README: all listed values are machine-learned estimates of what the stated method would give and should not be cited as calculations or measurements. Some random noise has been added.

Going by surrogate HSE06, the pair binding energy for the Ba_Si substitutional defect as a nearest neighbour of an interstitial Pt atom in Si (remark: all defects neutral) should be about 2.9 eV.
Property: pair binding energy (energy of the isolated neutral defects minus that of the neutral pair); system: the Zn interstitial and one Pt atom in place of a host Ge atom on neighbouring sites in SiGe (F-43m); surrogate HSE06 value: 1.9 eV.
The surrogate r2SCAN+rVV10 result for the work of separation of an overlayer of Al3Sc(111) on TiSi2(111) (C49 structure) with S at a coverage of 0.19 ML at the buried interface (remark: this method has passed no lab check, and failed one on pairs that react) is 1.5 J/m2.
With the surrogate HSE06 functional, the pair stabilization energy (energy saved by combining two neutral defects into a neutral complex) for interstitial S as a nearest neighbour of the Mn-on-Ge substitution in SiGe works out to 1.52 eV.
The surrogate r2SCAN result for the energy of segregation (dopant at the optimal interface site minus dopant in the semiconductor) of the Pt_i defect sitting between the CuAl2 film and the Si(001) surface (remark: an idealized interface) is -3.0 eV.
With surrogate r2SCAN+rVV10, the relaxed separation energy per unit area for the Bi(0001)/calcium hexaboride-type YB6(111) junction incorporating 1.00 ML of H (remark: this method has passed no lab check, and failed one on pairs that react) is about 0.40 J/m².
Based on surrogate HSE06, the binding energy (separated minus paired, all defects neutral) for a complex of one Bi atom in place of a host S atom and Na on the W sublattice at nearest-neighbour separation in monolayer WS2 is estimated at 0.9 eV.
Turning to PbF2(111) (fluorite structure) covered first with 0.40 ML of Cl and then with V(110) (remark: this method failed a lab check: a work of adhesion's change between two substrates), the surrogate r2SCAN+rVV10 relaxed work of adhesion amounts to about 0.9 J/m2.
With surrogate HSE06, the binding energy (neutral pair relative to its separate neutral parts, positive if bound) for a defect pair in Si (Fd-3m) with N at a site normally held by Si next to an extra Zn atom between lattice sites is 2.7 eV.
At the surrogate r2SCAN level, the segregation energy (best interface site versus semiconductor bulk, negative values favour pile-up) for one Cl atom in an interstitial position at the Si(001) face beneath a layer of HfNi2Si2 (remark: an idealized interface) is -3.43 eV.
Density functional theory with surrogate r2SCAN puts the segregation energy per dopant atom for Sn on a host lattice site at the buried interface of Ag (fcc)-covered SiGe(001) (remark: an idealized interface) at -0.5 eV.
